- Ca3OsN3 in Cmcm, (101) surface: ML-DFT (r2SCAN) surface energy σ 0.95 J/m2
- orthorhombic Ca₂RhIrGa in Imm2, orthorhombic, (010) facet: ML-DFT (r2SCAN) workfunction 2.30 eV